Co3In5V2La18Ca12 [C2/m, monoclinic]
functional: ML-r2SCAN+rVV10
ΔEf: -0.12 eV atom⁻¹

Cs2SeI6(111) [Fm-3m, cubic]
functional: ML-r2SCAN+rVV10
ionization potential: 5.86 eV

HgRb2Se [Fm-3m, cubic]
functional: ML-r2SCAN+rVV10
K0: 19.8 GPa

Fe [P63/mmc, hexagonal], dilute Cr dopant
functional: ML-r2SCAN
solution energy E_sol (elemental solute reference): 0.10 eV

ZnPdZr2 [P4/mmm, tetragonal]
functional: ML-r2SCAN
G-modulus: 33.6 GPa

Nb7TaNa8O24 [R3, rhombohedral], pair of Nb_Ta and Ta_Nb antisite defects, charge: 0
functional: ML-r2SCAN
formation energy of a pair of neighbouring anti-site defects: -0.06 eV

GaAs1−xSbx (x = 0.75)/In0.1875Al0.8125As0.5Sb0.5 interface on GaSb(110)
functional: ML-HSE06 + spin-orbit coupling
remark: this method failed a lab check
barrier height for electrons going from GaAs0.25Sb0.75 to In0.1875Al0.8125As0.5Sb0.5: 0.62 eV

Zn4Ir3Pd2 [P-3m1, trigonal]
functional: ML-r2SCAN
ΔEf: -0.25 eV atom⁻¹

La2V3Cd3Ge3O17 [P1]
functional: ML-r2SCAN+U
G-modulus: 72 GPa

Ga3ZnGe2F15 [Cc, monoclinic]
functional: ML-HSE06
estimated band gap: 5.71 eV

Ga2Ir9Sn [P-3m1]
functional: ML-PBEsol
K0: 297 GPa

SnHfBa2O6 [Fm-3m, cubic]
functional: ML-PBEsol+U
static dielectric constant ε0: 23.1

amorphous Si0.08As0.23Te0.33Se0.36
functional: an ML model of a learned potential
ρ: 4.55 g/cc

ScGePt6(311) [Fm-3m, cubic]
functional: ML-r2SCAN
surface energy per unit area: 1.80 J/m²

amorphous Zn0.64W0.15Ga0.11Mg0.1O1.35
functional: ML-r2SCAN+rVV10
remark: a learned potential made the glass
formation energy per atom (E_form): -1.91 eV atom⁻¹

AuAs6Te6 [C2/m, monoclinic]
functional: ML-r2SCAN+rVV10
ħω_p: 4.42 eV

NaLiTa2W2O12 [Imma], interstitial Na
functional: ML-HSE06
remark: further charges may be stable
(0/−) level relative to the valence band maximum: 4.10 eV

Rb2TiAs2 [Ibam]
functional: ML-r2SCAN+rVV10
estimated band gap: 0.55 eV

Na2Se [Fm-3m, cubic], arsenic at the selenium position (AsSe)
functional: ML-r2SCAN+rVV10 with HSE06 band edges
remark: further charges may be stable
(0/−) level relative to the valence band maximum: 1.91 eV

Ga3Zn3Al6TiS [C2/m, monoclinic]
functional: ML-r2SCAN, quasi-harmonic to first order
r2SCAN-calculated average linear thermal expansivity at T = 300 K: 17.1 ppm/K

Ta9V3Si [P63/mmc, hexagonal]
functional: ML-r2SCAN
average linear thermal expansivity at T = 300 K: 6.0 ppm/K

ZnMgGa4Se8 [Cmm2]
functional: ML-r2SCAN+rVV10
ΔEf: -0.81 eV atom⁻¹

SnHgCu2Se4 [I-42m, tetragonal]
functional: ML-r2SCAN
G-modulus: 21.8 GPa

Er3Ti9AlGa6Co2 [P-6]
functional: ML-r2SCAN
ħω_p: 1.59 eV